B2GaLi2 (R-3m), V_Li (q = 0) defect, lithium chemical potential at its upper limit / ML-DFT (r2SCAN) / defect formation energy: 0.97 eV
Sc2Se4Zn spinel, V_Se (q = 0) defect, selenium chemical potential at its upper limit / ML-r2SCAN+rVV10 / defect formation energy: 3.24 eV
PoTe2 (P-3m1), temperature: 300 / ML-r2SCAN+rVV10 / mean lattice thermal conductivity with one isotope of each element at 300 K by the Boltzmann equation in r2SCAN: 2.87 W/(m K)
Cs2ScInI6 (P1) / ML-r2SCAN+rVV10 / hole mass: 0.99 m_e
CoCu2Ga8Ni(10-11) surface (R3m) / an ML model of the study of adsorption in HSE06 (starting from r2SCAN's structures) / adsorption energy of H2O by HSE06: -0.40 eV
HfNbSi (Pnma), (101) surface / ML-DFT (r2SCAN) / work function: 3.92 eV
CCa2I2N2 (C2/m) / ML-hybrid DFT (HSE06) / estimated band gap: 4.89 eV
monolayer GaS on AuIn2(111) / ML-r2SCAN+rVV10 / unrelaxed work of separation: 0.28 J/m²
BaF6Ti (R-3m), Al_Ti defect / ML-hybrid DFT (HSE06) (remark: further charges may be stable) / transition level above valence band (0/-1): 1.60 eV
C17H13N3O6(011) surface (P-1) / ML-DFT (r2SCAN) / surface energy: 0.07 J/m2
BaSr3Ag (Cm) / ML-DFT (r2SCAN) / shear modulus: 7.0 GPa
amorphous Hf46Te38Sn16 oxide / ML-r2SCAN+rVV10 (remark: a learned potential made the glass) / Young's modulus: 86 GPa
Ba3O6Pu (P21/c) / ML-DFT (r2SCAN) / hole mass: 11.8 m_e
La3In on Ge(110) / ML-r2SCAN with HSE06 band edges (remark: this method failed a lab check) / electron barrier: 0.61 eV
Ac3CsRh4(110) surface (Pm-3m) / ML-DFT (r2SCAN) / work function: 2.37 eV
CuCo5O8 (R-3m) / ML-hybrid DFT (HSE06) / electronic permittivity: 6.75